crystal	symmetry	system	theory	remark	result
Zr<sub>3</sub>TiNb<sub>3</sub>N<sub>8</sub>	R-3m, no. 166	(10-11) face	ML-DFT (r2SCAN)	-	surface energy 1.95 J/m²
TlBi<sub>2</sub>MgO<sub>6</sub>	R3, no. 146	-	ML-r²SCAN+U	-	hole mass 4.4 m_e
interface of InGaAs (In fraction 0.375) with CdMgS (Cd fraction 0.125) on Al<sub>0.8125</sub>Ga<sub>0.1875</sub>As(001)	-	-	ML-HSE06+SOC	this method failed a lab check	hole barrier from the first layer into the second 2.43 eV
amorphous Si50In40Ga10 oxide	-	-	ML-DFT (r2SCAN)	a learned potential made the glass	static dielectric constant 8.7
Y<sub>5</sub>In<sub>3</sub>Te<sub>8</sub>	R-3m, no. 166	-	ML-hybrid DFT (HSE06)	-	estimated band gap 0.00 eV
monolayer GeSe on VN(100)	-	-	ML-r²SCAN+rVV10	-	unrelaxed work of separation 0.79 J/m²
cubic Xe (111)/rhombohedral Ca<sub>2</sub>Pt<sub>3</sub>O<sub>8</sub> (0001)	-	-	ML-r²SCAN+rVV10 with HSE06 band edges	-	valence offset (film less substrate) -3.66 eV
SrMn(PO<sub>4</sub>)<sub>2</sub>	P-3, no. 147	temperature: 300 K	ML-r²SCAN+U	-	isotopically pure lattice thermal conductivity 2.52 W/(m K)
amorphous Sb19Al7Te61Se13	-	-	ML-r²SCAN+D3	a learned potential made the glass	formation energy -0.08 eV/atom
ZrSi<sub>2</sub>/AlN (10-10) metal-semiconductor junction	-	-	ML-r²SCAN with HSE06 band edges	this method failed a lab check	electron barrier 2.34 eV
Pnma PtSi(100) on Fd-3m La2Sn2O7(100)	-	-	ML-r²SCAN+rVV10	this method failed a lab check	work of separation 2.51 J/m²
CsNb<sub>4</sub>O<sub>7</sub>	I-4m2, no. 119	-	ML-hybrid DFT (HSE06)	-	formation energy -2.45 eV per atom